compound, space group, method, result
solid solution of calcium in cobalt at a temperature of 700 K, -, ML-DFT-r2SCAN, GB segregation free energy -1.48 eV
KSrSc6Au8Ge8, Pm-3m, ML-DFT-r2SCAN, ħω_p 2.54 eV